{"formula": "Cs3CdCl5", "sg": "I4/mcm", "case": "(101) surface, from the bulk band edges", "xc": "ML-r2SCAN+rVV10", "ionization potential (IP) [eV]": 6.73}
{"formula": "hexagonal CMg2O6Si(10-10) surface", "sg": "P-6", "case": "from the bulk band edges", "xc": "ML-HSE06 hybrid DFT", "ionization potential (IP) [eV]": 8.44}
{"formula": "monoclinic C8H6Br2Cl2CuN4(10-2) surface", "sg": "P21/c", "case": "from the bulk band edges", "xc": "ML-r2SCAN+rVV10", "ionization potential (IP) [eV]": 6.21}
{"formula": "B1 AlN(311) surface", "case": "from the bulk band edges", "xc": "ML-HSE06 hybrid DFT", "ionization potential (IP) [eV]": 5.78}
{"formula": "monoclinic LaN5Sr3W(111) surface", "sg": "C2/c", "case": "from the bulk band edges", "xc": "ML-r2SCAN meta-GGA", "ionization potential (IP) [eV]": 2.41}
{"formula": "monoclinic BaMoO8V2(20-1) surface", "sg": "C2/m", "case": "from the bulk band edges", "xc": "ML-r2SCAN meta-GGA", "ionization potential (IP) [eV]": 5.95}
{"formula": "triclinic CrNiO8P2Sr(-111) surface", "sg": "P-1", "case": "from the bulk band edges", "xc": "ML-HSE06 hybrid DFT", "ionization potential (IP) [eV]": 5.98}
{"formula": "rhombohedral F6MgNa(02-21) surface", "sg": "R-3m", "case": "from the bulk band edges", "xc": "ML-r2SCAN meta-GGA", "ionization potential (IP) [eV]": 9.16}
{"formula": "orthorhombic Ba2Be7Sb16Sn7Sr(100) surface", "sg": "P21212", "case": "from the bulk band edges", "xc": "ML-HSE06 hybrid DFT", "ionization potential (IP) [eV]": 4.30}
{"formula": "trigonal Ca2PbS3(10-10) surface", "sg": "P-3m1", "case": "from the bulk band edges", "xc": "ML-HSE06 hybrid DFT", "ionization potential (IP) [eV]": 5.20}
{"formula": "rhombohedral AcCoO3(11-20) surface", "sg": "R-3c", "case": "from the bulk band edges", "xc": "ML-HSE06 hybrid DFT", "ionization potential (IP) [eV]": 6.96}
{"formula": "triclinic As3HgS8Sc3Se6(001) surface", "sg": "P-1", "case": "from the bulk band edges", "xc": "ML-HSE06 hybrid DFT", "ionization potential (IP) [eV]": 6.44}
{"formula": "monoclinic Ag2GeHgSe2Te2(001) surface", "sg": "C2", "case": "from the bulk band edges", "xc": "ML-HSE06 hybrid DFT", "ionization potential (IP) [eV]": 5.38}
{"formula": "tetragonal Ca4O10Sn3(100) surface", "sg": "I4/mmm", "case": "from the bulk band edges", "xc": "ML-r2SCAN meta-GGA", "ionization potential (IP) [eV]": 5.34}
{"formula": "orthorhombic GaO6Y3(110) surface", "sg": "Cmc21", "case": "from the bulk band edges", "xc": "ML-HSE06 hybrid DFT", "ionization potential (IP) [eV]": 6.26}
{"formula": "monoclinic Ho3O6Yb(131) surface", "sg": "C2/m", "case": "from the bulk band edges", "xc": "ML-r2SCAN meta-GGA", "remark": "4f levels left out", "ionization potential (IP) [eV]": 5.34}
{"formula": "NdOF", "sg": "P4/nmm", "case": "(103) surface, from the bulk band edges", "xc": "ML-HSE06 hybrid DFT", "remark": "4f levels left out", "ionization potential (IP) [eV]": 6.71}
{"formula": "CsY2BiO6", "sg": "R-3", "case": "(10-11) surface, from the bulk band edges", "xc": "ML-r2SCAN meta-GGA", "ionization potential (IP) [eV]": 5.22}
{"formula": "monoclinic CaFe2O12Se4(110) surface", "sg": "P2/c", "case": "from the bulk band edges", "xc": "ML-r2SCAN+U", "ionization potential (IP) [eV]": 6.99}
{"formula": "orthorhombic Ga2Ge2S7(010) surface", "sg": "Cmc21", "case": "from the bulk band edges", "xc": "ML-HSE06 hybrid DFT", "ionization potential (IP) [eV]": 6.96}
{"formula": "monoclinic KLaO8W2(001) surface", "sg": "C2/m", "case": "from the bulk band edges", "xc": "ML-r2SCAN meta-GGA", "ionization potential (IP) [eV]": 5.76}
{"formula": "tetragonal F20TaV3(100) surface", "sg": "P42/mnm", "case": "from the bulk band edges", "xc": "ML-HSE06 hybrid DFT", "ionization potential (IP) [eV]": 11.47}
{"formula": "monoclinic FLu3O4(001) surface", "sg": "C2/m", "case": "from the bulk band edges", "xc": "ML-r2SCAN meta-GGA", "ionization potential (IP) [eV]": 6.42}
{"formula": "rhombohedral F6SnZn(10-14) surface", "sg": "R-3", "case": "from the bulk band edges", "xc": "ML-HSE06 hybrid DFT", "ionization potential (IP) [eV]": 11.91}